# Predictions of a model fitted to DFT for possibly hypothetical materials

ML α-In2Se3 (octahedral In down) on a Hf(0001) electrode
functional: ML-r²SCAN+rVV10
rigid work of separation: 6.1 J/m^2

amorphous Zr54Ti36Bi10 oxide
functional: ML-DFT-r2SCAN
remark: a learned potential made the glass
static relative permittivity ε_r: 26

La13Al2 in P-1
functional: ML-DFT-r2SCAN
Drude plasma frequency: 1.8 eV

Ba5OS4 in I41/a
functional: ML-DFT-r2SCAN
E_f: -2.4 eV per atom

α-Al(111) deposited on cubic HgF2(111)
functional: ML-r²SCAN+rVV10 with HSE06 band edges
remark: this method failed a lab check
n-SBH: -0.2 eV

NASICON-type AgTi2(PO4)3
functional: ML-DFT-r2SCAN
remark: without LO-TO splitting
highest-frequency Γ mode without LO–TO splitting: 1215 cm⁻¹

SrPtAsO6 in P312
functional: ML-DFT-r2SCAN
estimated bandgap: 0.0 eV

Ba7TiN7 in Pbcn
functional: ML-r²SCAN+rVV10
incompressibility: 56 GPa

amorphous S0.35Te0.32Ge0.21P0.12
functional: ML-r²SCAN+rVV10
remark: a learned potential made the glass
formation energy: -0.1 eV per atom

BaAuInSn2 in I4mm, (110) surface
functional: ML-DFT-r2SCAN
work function: 3.5 eV

amorphous Si0.88Ti0.12Ox
functional: an ML model of a learned potential
specific mass: 2.2 g/cm3

(11-20) Mg8BeN6 surface in P63/mcm
functional: ML-DFT-r2SCAN
ionization energy: 3.4 eV

film of antiferroelectric PbZrO3(011) on hexagonal MoP(10-11)
functional: ML-r²SCAN+rVV10
remark: this method failed a lab check
ideal work of separation (W_sep): 1.6 J/m^2

TiAlGa2 in Cmcm
functional: ML-DFT-r2SCAN
incompressibility: 112 GPa

NaBeP in R32, temperature: 300
functional: ML-DFT-r2SCAN
mean κ_lat at room temperature with no phonon–isotope scattering (r2SCAN phonon BTE): 7 W m-1 K-1

Sr2Au3In5 in Pmma
functional: ML-DFT-r2SCAN
incompressibility: 61 GPa